# Machine-learning estimates for materials that may not exist (not simulated directly)

When Ca5ReTc2Te2O15 (space group C2/c, No. 15) is calculated with ML-r²SCAN shifted to the HSE06 gap, the birefringence at long wavelengths is 0.211.

When MnVI4 (space group P2/m, No. 10) is calculated with ML-r²SCAN+U+rVV10, the distance to the next conduction band of its spin is 0.03 eV.